Estimates, from a fitted model

For each compound: ML-estimated band gap [electron volts]; ML-estimated formation enthalpy per atom [eV/atom]
Sm3.6Gd0.4Se3N2, 1.72 -2.02
Sr0.0201Ir0.6499S2, 1.65 -0.49
Sr0.8Ba0.2CuO2, 1.16 -1.93
Ni0.57Ga2.43O4, 4.04 -2.11
K1.8Cs0.2Te, 2.58 -1.22
AgGa0.5Al0.5Te2, 1.69 -0.38
ZnInAlTe4, 1.82 -0.54
KNa2BiCl6, 3.39 -1.65